Q: What does ML-DFT (r2SCAN) give for Ga₃Zr₂Mg₃ in Pmmm?
A: The heat of formation is -0.40 eV/atom.

Q: What does ML-DFT (r2SCAN) give for a (0001)-oriented surface of Co₂WNb in P6₃/m?
A: The r2SCAN-calculated hydrogen adsorption energy ΔE_H is -0.92 eV.